crystal	symmetry	system	theory	enthalpy of solution from the pure element [eV]
Hf	P6$_3$/mmc, no. 194	Cr as a dilute alloying solute	ML-r²SCAN	0.82
Au	P4$_1$32, no. 213	Mn as a dilute alloying solute	ML-r²SCAN	-0.85
P	Cmce, no. 64	Si as a dilute alloying solute	ML-r2SCAN+rVV10	0.72
Os	Im-3m, no. 229	Ru as a dilute alloying solute	ML-r²SCAN	0.13
bct In	-	Si as a dilute alloying solute	ML-r²SCAN	1.24
Ru	Pm-3n, no. 223	Mo as a dilute alloying solute	ML-r²SCAN	-0.29
Fe	P4$_1$32, no. 213	Mn as a dilute alloying solute	ML-r²SCAN	0.23
Al	-	Ga as a dilute alloying solute	ML-r²SCAN	0.30
Zr	P63/mmc	dilute Ge solute	ML-r²SCAN	-1.07
As	R-3m, no. 166	Cu as a dilute alloying solute	ML-r2SCAN+rVV10	0.91
Ga	I4/mmm, no. 139	Si as a dilute alloying solute	ML-r²SCAN	0.85
Re	Im-3m	dilute S solute	ML-r²SCAN	1.95